Machine-learning estimates for known or invented materials.

| crystal | theory | remark | electron barrier [eV] |
|---|---|---|---|
| AlGaN2(10-10)/Zr interface | ML-r2SCAN with HSE06 band edges | this method failed a lab check | 1.55 |
| SiGe(110)/ErSb interface | ML-r2SCAN with HSE06 band edges | this method failed a lab check; 4f levels left out | 0.70 |
| SiGe(110)/HfRu interface | ML-r2SCAN with HSE06 band edges | this method failed a lab check | 0.57 |
| AlN(000-1)/Ti3Ga interface | ML-r2SCAN with HSE06 band edges | this method failed a lab check | 0.55 |